Machine-learning estimates, not calculations

crystal	symmetry	case	functional	result
GaN	-	Ti(i) in the +4 charge state, wurtzite	ML-estimated r2SCAN	hopping barrier for long-range diffusion 1.62 eV
Nb	-	In_Nb bound to a nearest-neighbour Nb vacancy, bcc	surrogate r2SCAN	migration barrier 1.06 eV
zinc-blende ZnSe	-	Hf_Zn with a neighbouring V_Zn with charge -2	ML-predicted r2SCAN	activation energy for migration 1.68 eV
SiC	F-43m	interstitial O atom, q = +2, 3C	ML-estimated r2SCAN	migration barrier 3.35 eV